# A fitted model's guesses for real and hypothetical materials

ML-r2SCAN+rVV10 and r2SCAN run on BaHgSe₂ (space group Pmc2₁) finished: summed IR intensity ΣI_IR = 692 km/mol
ML-r2SCAN+rVV10 and r2SCAN run on Ga₂S₃ (space group Cc) finished: summed IR intensity ΣI_IR = 1620 km/mol
ML-r2SCAN+rVV10 and r2SCAN run on La₃AlO₆ (space group R3m) finished: summed IR intensity ΣI_IR = 8325 km/mol
ML-r2SCAN run on Rb₃Ag₃Sn₂O₇ (space group R3m) finished: summed IR intensity ΣI_IR = 6938 km/mol
ML-r2SCAN+U and PBEsol+U run on Sr₃TiW₂O₉ (space group C2) finished: summed IR intensity ΣI_IR = 21382 km/mol
ML-r2SCAN run on HfTi₇V₁₆O₅₆ (space group R3̄) finished: summed IR intensity ΣI_IR = 48618 km/mol
ML-r2SCAN+U and HSE06 run on Co₃Sb₄O₆H₆ (space group R3) finished: summed IR intensity ΣI_IR = 13137 km/mol
ML-r2SCAN run on ZnAl₂ZrN₄ (space group Pc) finished: summed IR intensity ΣI_IR = 9316 km/mol
ML-r2SCAN+rVV10 and r2SCAN run on In₇As₅Te₃ (space group R3m) finished: summed IR intensity ΣI_IR = 2715 km/mol
ML-r2SCAN run on La₂Sm₂S₃N₂ (space group Pbca) finished: summed IR intensity ΣI_IR = 10069 km/mol
ML-r2SCAN run on Ca₂MoO₅ (space group C2) finished: summed IR intensity ΣI_IR = 7014 km/mol
ML-r2SCAN+rVV10 and r2SCAN run on CdZnS₂ (space group P3m1) finished: summed IR intensity ΣI_IR = 1090 km/mol
ML-r2SCAN+U and HSE06 run on Cu₂FeNbO₆ (space group R3) finished: summed IR intensity ΣI_IR = 12189 km/mol
ML-r2SCAN run on Cs₂W₂O₇ (space group P2₁/c) finished: summed IR intensity ΣI_IR = 11692 km/mol
ML-r2SCAN run on LaNbO4 (space group C2/c) finished: summed IR intensity ΣI_IR = 6730 km/mol
ML-r2SCAN+rVV10 and r2SCAN run on K₂SiAs₂ (space group Ibam) finished: summed IR intensity ΣI_IR = 1224 km/mol
ML-r2SCAN run on CuHfSnO₅ (space group P2₁/c) finished: summed IR intensity ΣI_IR = 6274 km/mol
ML-r2SCAN and HSE06 run on GeCaCuO₃ (space group C2/m) finished: summed IR intensity ΣI_IR = 3964 km/mol
ML-r2SCAN run on AgIn₅S₈ (space group F4̄3m) finished: summed IR intensity ΣI_IR = 5558 km/mol
ML-r2SCAN+rVV10 and r2SCAN run on CsIn₂As₂Se₄S₃ (space group C2) finished: summed IR intensity ΣI_IR = 2218 km/mol
ML-r2SCAN+rVV10 and r2SCAN run on Sr5OTe4 (space group I4) finished: summed IR intensity ΣI_IR = 3140 km/mol
ML-r2SCAN+rVV10 and r2SCAN run on Sr₂MgSbAs (space group Cmc2₁) finished: summed IR intensity ΣI_IR = 1277 km/mol
ML-r2SCAN run on Y2SiO4(CO3) (space group Pc) finished: summed IR intensity ΣI_IR = 9660 km/mol
ML-r2SCAN+U and HSE06 run on Li₄Al₃CoGe₂O₁₂ (space group P1) finished: summed IR intensity ΣI_IR = 13505 km/mol